These calculated values have been blurred a little, so none is exact

{"compound": "wurtzite aluminum nitride", "system": "Al vacancy defect neighboring Sc replacing Al", "method": "approximate HSE06", "remark": "Sc_Al–v_Al can rearrange into a lower defect", "trap depth Ec − Et (0/-1) [eV]": 3.77}
{"compound": "α-alumina", "system": "Zr replacing Al neighboring Ti replacing Al", "method": "approximate HSE06", "trap depth Ec − Et (-1/-2) [eV]": 0.37}